Estimates, from a fitted model

For each compound: ML-estimated fundamental band gap [electronvolts]; ML-estimated average atomic volume [Å³]; ML-estimated formation energy [eV/atom]; ML-estimated thermal conductivity [W/(m K)]
LaN₅Ge₃ is 3.1 13.3 -0.58 7.2
KYbTe₂O₆ is 3.1 16.6 -2.04 1.89
Bi4Ba7S13 is 1.5 29 -1.54 0.65
cadmium mercury selenide (Cd₂HgSe₃) (Cmc2₁) is 0.9 28 -0.55 1.30
La₂Cs₂Cl₆O₁₉ is 7.2 17.3 -0.95 1.20
LiAl0.97Fe0.03B14 (Imma) is 1.7 7.7 -0.19 22.0
Be0.95Mg0.05Sb is 0.72 19.6 -0.06 8.9
Tm₂S₀.₉₅Cl₀.₀₅O₂ is 4.6 15.8 -3.67 6.2
Sr₁.₈₅La₀.₁₅FeSbO₆ (C2/m) is 2.3 12.7 -2.50 3.44
S₀.₅Te₀.₅CrCl₄ is 1.9 26 -0.91 1.05
MgCN₁.₈P₀.₂ is 4.8 12.6 -0.63 6.0
NaFeSe₂O₆ is 2.6 13.8 -1.34 2.39
TlBi₀.₉₅Sb₀.₀₅SeS (R-3m) is 0.24 28 -0.37 0.59
lead copper selenide (PbCu₂Se₂) is 0.75 21 -0.32 0.66
Cs₂TlCr₀.₆₇In₀.₃₃Br₆ (Fm-3m) is 2.0 36 -1.46 0.286
cesium gallium iodide (CsGaI₃) is 2.3 44 -1.11 0.401
Cu₁.₈₀₄₈K₀.₁₁₅₂O₀.₉S₀.₁₈ is 1.7 13.4 -0.62 1.08
Ga2CoS4 is 1.9 19.9 -0.85 4.81
Mn₂Pr₂S₂O₃ is 1.6 16.4 -2.56 2.38
MoAg₃S₄Cl is 2.2 23 -0.45 0.52
Ba₁.₆₉Cu₁.₂₈Gd₀.₇₇V₁.₂₃O₈ is 1.8 14.6 -2.60 1.51
FeGa2.6Al0.4 is 0.38 15.8 -0.22 4.34
thallium indium cobalt phosphide (Tl₂In₂CoP₅) is 0.8 22 -0.19 2.53
Bi₃Y₂Se₇I is 0.9 29 -0.98 0.65